TaNbMoCr in F-43m was studied in ML-r²SCAN, where its shear modulus equals 70 GPa.

K3Ga3N4 in R3m was studied in ML-r²SCAN, where its shear modulus equals 51 GPa.

Within ML-r²SCAN, IrGaSb<sub>4</sub>Te<sub>8</sub> in F-43m, No. 216 is found to have a shear modulus of 18 GPa.

Y<sub>2</sub>Se<sub>2</sub>Mo<sub>2</sub>O<sub>13</sub> in P-1, No. 2 was studied in ML-r²SCAN, where its shear modulus equals 33 GPa.

Within ML-r2SCAN+rVV10, Sc10S19 in P42/n is found to have a shear modulus of 53 GPa.

Within ML-r²SCAN, Mg3AsPd3Rh3Au2 in R-3m is found to have a shear modulus of 44 GPa.

Within ML-r²SCAN, Sc<sub>5</sub>Bi<sub>2</sub>Sb<sub>2</sub> in Cmce, No. 64 is found to have a shear modulus of 37 GPa.

Within ML-r²SCAN, Gd<sub>2</sub>ScCoO<sub>6</sub> in P-6m2, No. 187 is found to have a shear modulus of 81 GPa.

Within ML-r²SCAN, AgCd<sub>2</sub>BSe<sub>4</sub> in Pmn2<sub>1</sub>, No. 31 is found to have a shear modulus of 19 GPa.

Within ML-r²SCAN, Al<sub>32</sub>O<sub>47</sub> in C2, No. 5 is found to have a shear modulus of 135 GPa.

Sn4Ge4BiTe4As in C2/m was studied in ML-GGA-PBEsol, where its shear modulus equals 25 GPa.

Sc<sub>4</sub>Al<sub>6</sub>Co<sub>9</sub>Ir<sub>6</sub>O<sub>5</sub> in P-3m1, No. 164 was studied in ML-GGA-PBEsol, where its shear modulus equals 101 GPa.

Within ML-r2SCAN+U, Ac<sub>3</sub>FeRh<sub>2</sub>O<sub>9</sub> in C2, No. 5 is found to have a shear modulus of 67 GPa.

Ta6MnFe17Al8 in I4mm was studied in ML-r²SCAN, where its shear modulus equals 134 GPa.

La<sub>6</sub>As<sub>3</sub>N<sub>2</sub> in P1, No. 1 was studied in ML-r²SCAN, where its shear modulus equals 33 GPa.

LiBSe<sub>2</sub>O<sub>8</sub> in Pc, No. 7 was studied in ML-r²SCAN, where its shear modulus equals 20 GPa.

SiMoO<sub>4</sub> in I4<sub>1</sub>md, No. 109 was studied in ML-r2SCAN+U, where its shear modulus equals 139 GPa.

Y2Cu3Al9 in Cmcm was studied in ML-r²SCAN, where its shear modulus equals 67 GPa.

Within ML-r²SCAN, Hf<sub>3</sub>Ni<sub>10</sub>Sn<sub>3</sub>Pt<sub>5</sub> in P4/mmm, No. 123 is found to have a shear modulus of 84 GPa.

CuBe<sub>3</sub>GaO<sub>5</sub> in P3m1, No. 156 was studied in ML-r²SCAN, where its shear modulus equals 108 GPa.

ordered Ta<sub>2.5</sub>Nb<sub>2.5</sub>Sn<sub>4</sub> in P-3m1, No. 164 was studied in ML-r²SCAN, where its shear modulus equals 67 GPa.

Mg<sub>2</sub>MnO<sub>4</sub> in Fmm2, No. 42 was studied in ML-r2SCAN+U, where its shear modulus equals 94 GPa.

Within ML-r²SCAN, DyRhNiGa in I-4m2, No. 119 is found to have a shear modulus of 43 GPa.

Within ML-r2SCAN+rVV10, Tl2Se3S3Br4 in P-1 is found to have a shear modulus of 6 GPa.

Within ML-r²SCAN, Ho<sub>7</sub>IrVO<sub>8</sub> in F-43m, No. 216 is found to have a shear modulus of 68 GPa.

Within ML-r²SCAN, K<sub>2</sub>RhO<sub>3</sub> in Immm, No. 71 is found to have a shear modulus of 29 GPa.

Ti<sub>6</sub>ZnCo<sub>16</sub>Rh<sub>2</sub>Se<sub>18</sub> in Fm-3m, No. 225 was studied in ML-r²SCAN, where its shear modulus equals 55 GPa.

Within ML-r2SCAN+U, LaMnNbO<sub>5</sub> in P-1, No. 2 is found to have a shear modulus of 34 GPa.

Within ML-r²SCAN, LaDyHf2S2O5 in I4/mmm is found to have a shear modulus of 68 GPa.

Within ML-r2SCAN+rVV10, In<sub>3</sub>PS<sub>3</sub> in P3m1, No. 156 is found to have a shear modulus of 17 GPa.

Within ML-r²SCAN, Ta<sub>5</sub>Cr<sub>4</sub>Al in P4/mmm, No. 123 is found to have a shear modulus of 75 GPa.

Zr<sub>21</sub>Tc<sub>7</sub>Sn<sub>4</sub>N<sub>16</sub> in R3m, No. 160 was studied in ML-r²SCAN, where its shear modulus equals 112 GPa.